Task: estimate the ML-r2SCAN+rVV10 result for Pnma ZrPtGe(001) on R-3m CsICl2(01-12) (remark: this method failed a lab check).
Answer: work of interfacial separation 1.5 J/m²

Task: estimate the ML-r2SCAN+rVV10 result for I4/mcm KInTe2(100) on P63/mmc NiSb(10-10) (remark: this method failed a lab check).
Answer: work of interfacial separation 0.4 J/m²

Task: estimate the ML-r2SCAN+rVV10 result for an orthorhombic PbO(100)/fluorite CaF<sub>2</sub>(111) junction (remark: this method failed a lab check).
Answer: work of interfacial separation 0.3 J/m²

Task: estimate the ML-r2SCAN+rVV10 result for Fm-3m MnSe(100) on Pm-3m LaAlO3(110), fit 2 (remark: this method failed a lab check).
Answer: work of interfacial separation 1.0 J/m²

Q: What does ML-r2SCAN+rVV10 give for Im-3m Cs(110) on Pnna SnWO4(100), fit 2 (remark: this method failed a lab check)?
A: The work of interfacial separation is 1.0 J/m².

Q: What does ML-r2SCAN+rVV10 give for a hexagonal TaB<sub>2</sub>(10-11)/perovskite YScO<sub>3</sub>(110) junction (remark: this method failed a lab check)?
A: The work of interfacial separation is 1.6 J/m².

Task: estimate the ML-r2SCAN+rVV10 result for a tetragonal Nb<sub>5</sub>Se<sub>4</sub>(100)/cubic CrN(100) junction (remark: this method failed a lab check).
Answer: work of interfacial separation 0.7 J/m²

Q: What does ML-r2SCAN+rVV10 give for a trigonal Nd<sub>2</sub>O<sub>2</sub>Se(01-11)/4H SiC(0001)B junction, lattice match 2 (remark: this method failed a lab check)?
A: The work of interfacial separation is 2.1 J/m².

Q: What does ML-r2SCAN+rVV10 give for a cubic V<sub>3</sub>Si(100)/rhombohedral BaGeF<sub>6</sub>(11-20) junction (remark: this method failed a lab check)?
A: The work of interfacial separation is 0.9 J/m².

Q: What does ML-r2SCAN+rVV10 give for P3121 BeF2(10-10) on I4/m Ga2Te5(121) (remark: this method failed a lab check)?
A: The work of interfacial separation is 0.5 J/m².

Task: estimate the ML-r2SCAN+rVV10 result for a bcc Na(111)/α-AlAsO<sub>4</sub>(01-12) junction (remark: this method failed a lab check).
Answer: work of interfacial separation 2.1 J/m²

Task: estimate the ML-r2SCAN+rVV10 result for Fm-3m KCl(100) on P42/mnm SnO2(110), fit 2 (remark: this method failed a lab check).
Answer: work of interfacial separation 0.6 J/m²

Q: What does ML-r2SCAN+rVV10 give for a monoclinic Ta<sub>2</sub>O<sub>5</sub>(100)/trigonal Si<sub>3</sub>N<sub>4</sub>(10-10) junction (remark: this method failed a lab check)?
A: The work of interfacial separation is 2.4 J/m².

Q: What does ML-r2SCAN+rVV10 give for Pm-3m RuAl(111) on P2/c InTaO4(11-1) (remark: this method failed a lab check)?
A: The work of interfacial separation is 2.0 J/m².

Task: estimate the ML-r2SCAN+rVV10 result for a TiSi<sub>2</sub>(010) [Fddd]/tetragonal TmOI(001) junction (remark: this method failed a lab check).
Answer: work of interfacial separation 0.3 J/m²

Task: estimate the ML-r2SCAN+rVV10 result for a hexagonal YB<sub>2</sub>(11-20)/cubic MnS(100) junction (remark: this method failed a lab check).
Answer: work of interfacial separation 1.7 J/m²

Q: What does ML-r2SCAN+rVV10 give for Pm-3m Ba3SnO(100) on R-3m GeSb2Te4(0001) (remark: this method failed a lab check)?
A: The work of interfacial separation is 1.1 J/m².

Q: What does ML-r2SCAN+rVV10 give for a monoclinic BiVO<sub>4</sub>(010)/cubic CaSe(100) junction (remark: this method failed a lab check)?
A: The work of interfacial separation is 0.8 J/m².

Q: What does ML-r2SCAN+rVV10 give for a marcasite-type NiSb<sub>2</sub>(101)/tetragonal TaO<sub>2</sub>(100) junction (remark: this method failed a lab check)?
A: The work of interfacial separation is 0.7 J/m².

Q: What does ML-r2SCAN+rVV10 give for a cubic LiZn(100)/antiperovskite Sr<sub>3</sub>BiN(100) junction (remark: this method failed a lab check)?
A: The work of interfacial separation is 1.3 J/m².

Q: What does ML-r2SCAN+rVV10 give for a SiO<sub>2</sub>(001) [P4<sub>1</sub>2<sub>1</sub>2]/γ-AgI(110) junction (remark: this method failed a lab check)?
A: The work of interfacial separation is 0.8 J/m².

Task: estimate the ML-r2SCAN+rVV10 result for a hexagonal NbN(10-10)/orthorhombic RuB<sub>2</sub>(110) junction (remark: this method failed a lab check).
Answer: work of interfacial separation 2.4 J/m²

Task: estimate the ML-r2SCAN+rVV10 result for a monoclinic Cu<sub>2</sub>GeS<sub>3</sub>(010)/monoclinic Ir<sub>4</sub>Si<sub>5</sub>(10-1) junction (remark: this method failed a lab check).
Answer: work of interfacial separation 1.7 J/m²

Q: What does ML-r2SCAN+rVV10 give for I4mm Pb2ZrTiO6(100) [perovskite (110)] on P63/mmc InSe(0001) (remark: this method failed a lab check)?
A: The work of interfacial separation is 0.3 J/m².